Machine-learning estimates (not first-principles results):

1. TlNiAsO4 (No. 148): ML-r2SCAN estimated electronic band gap 2.84 eV
2. Gd2Zr2O7 (No. 166): ML-HSEsol low-frequency dielectric constant 35.2